Output of a DFT surrogate for known or invented materials (not first-principles results)

When BL OTe is calculated with ML-r2SCAN+rVV10 (remark: this method failed a lab check), the work of separation is 0.45 J/m².

When BL CaSeO3 is calculated with ML-r2SCAN+rVV10 (remark: this method failed a lab check), the work of separation is 0.31 J/m².

We ran ML-r2SCAN+rVV10 on BL GdCI (remark: this method failed a lab check) and found that its work of separation is 0.25 J/m².

We ran ML-r2SCAN+rVV10 on bilayer Zr5Se2Te4 (remark: this method failed a lab check) and found that its work of separation is 0.40 J/m².

When BL CrP2S7 is calculated with ML-r2SCAN+rVV10 (remark: this method failed a lab check), the work of separation is 0.22 J/m².

We ran ML-r2SCAN+rVV10 on BL PtCu2Se4 (remark: this method failed a lab check) and found that its work of separation is 0.44 J/m².

We ran ML-r2SCAN+rVV10 on BL Nb2PtTe6 (remark: this method failed a lab check) and found that its work of separation is 0.36 J/m².

When bilayer PdCl3 (group 151) is calculated with ML-r2SCAN+rVV10 (remark: this method failed a lab check), the work of separation is 0.26 J/m².

We ran ML-r2SCAN+rVV10 on BL NiBr2 (remark: this method failed a lab check) and found that its work of separation is 0.22 J/m².

We ran ML-r2SCAN+rVV10 on BL CaCl2(K2O)2 (remark: this method failed a lab check) and found that its work of separation is 0.34 J/m².

When BL CuInP2Te6 is calculated with ML-r2SCAN+rVV10 (remark: this method failed a lab check), the work of separation is 0.30 J/m².

When BL GeOF is calculated with ML-r2SCAN+rVV10 (remark: this method failed a lab check), the work of separation is 0.36 J/m².